Surrogate-model predictions

| Compound | Space group | Case | Theory | Migration barrier [eV] |
|---|---|---|---|---|
| Ga2O3 | C2/m | La migration by the vacancy mechanism, β-phase, on Ga's site, paired with a vacancy of Ga, charge -3 | ML-predicted HSE06 | 2.34 |
| La2O3 | #164 | V_O-mediated Br_O diffusion, hexagonal, q = +1 | ML-r2SCAN | 2.74 |
| CdTe | #216 | interstitial vanadium diffusion, zinc-blende, q = +2 | ML-predicted r2SCAN | 0.81 |
| In2O3 | Ia-3 | N migration by the interstitial mechanism, bixbyite, charge +1 | ML-estimated r2SCAN | 1.75 |
| ZnTe | F-43m | Re migration by the interstitial mechanism, zinc-blende, charge -1 | ML-predicted r2SCAN | 1.02 |
| WSe2 | #194 | interstitial In diffusion, bulk 2H, q = +1 | ML-r2SCAN | 1.57 |
| AlAs | #216 | interstitial Mo diffusion, zinc-blende, q = +1 | ML-estimated r2SCAN | 1.39 |
| TaLiO3 | #161 | interstitial Co diffusion, rhombohedral, q = +2 | ML-r2SCAN | 1.86 |
| Y3Al5O12 | Ia-3d | C migration by the interstitial mechanism, garnet, charge -2 | ML-estimated r2SCAN | 1.33 |
| Y2O3 | Ia-3 | P migration by the vacancy mechanism, bixbyite, on O's site, paired with a vacancy of O, charge +1 | surrogate HSE06 | 2.16 |
| BN | #216 | interstitial Br diffusion, zinc-blende, q = +1 | ML-predicted r2SCAN | 2.52 |
| TiC | #225 | V_C-mediated Ni_C diffusion, rock-salt | ML-r2SCAN | 4.49 |